Estimated by a model fitted to DFT

According to surrogate r²SCAN+rVV10, the Ag(001)–La2SiO5(−101) interface (remark: this method failed a lab check: a work of adhesion's change between two substrates) has a work of separation of 0.71 J/m².

According to surrogate r²SCAN+rVV10, the marcasite-type NiSb2(101)/monoclinic TaON(11-1) interface (remark: this method failed a lab check: work of separation) has a work of separation of 0.7 J/m².

At the surrogate r²SCAN+rVV10 level, the trigonal SrZn2As2(0001)/hexagonal InN(0001)A interface shows a work of separation of 1.84 J/m².

According to surrogate r²SCAN+rVV10, the MgCu2-type NdPt2(100)/kesterite-type Cu2ZnSnS4(100) interface (remark: this method failed a lab check: work of separation) has a work of separation of 2.52 J/m².

According to surrogate r²SCAN+rVV10, the rhombohedral Sr3P2O8(01-12)/cubic KCl(100) interface has a work of separation of 0.42 J/m².

According to surrogate r²SCAN+rVV10, the L12 VRh3(111)/orthorhombic Sr2Si(100) interface (remark: this method failed a lab check: work of separation) has a work of separation of 1.46 J/m².

According to surrogate r²SCAN+rVV10, the cubic BaMoO3(111)/orthorhombic SrCO3(100) interface (remark: this method failed a lab check: work of separation) has a work of separation of 1.11 J/m².

At the surrogate r²SCAN+rVV10 level, P-62m Pd2Si(0001) on P-3m1 Tm2O2S(0001) (remark: this method failed a lab check: work of separation) shows a work of separation of 1.66 J/m².

At the surrogate r²SCAN+rVV10 level, Ga(010) on TiSi2(010) (C54 structure) (remark: this method has passed no lab check, and failed one on pairs that react) shows a work of separation of 2.14 J/m².

According to surrogate r²SCAN+rVV10, Cu3Au(111) on Mo-ended Mo2B(001) (CuAl2 structure) (remark: this method has passed no lab check, and failed one on pairs that react) has a work of separation of 3.86 J/m².

According to surrogate r²SCAN+rVV10, the hexagonal TiB2(10-11)/trigonal CaMg2Sb2(0001) interface (remark: this method failed a lab check: work of separation) has a work of separation of 1.45 J/m².

According to surrogate r²SCAN+rVV10, the cubic BP(110)/palmierite-type Ba3V2O8(01-12) interface has a work of separation of 0.93 J/m².